A fitted model's guesses for possibly hypothetical materials (not simulated directly)

1. zirconium titanium copper nitride Zr₆Ti₄Cu₅N₁₅ in No. 71, at T = 300 K: ML-r2SCAN phonon thermal conductivity of the isotopically pure crystal 3.07 W/mK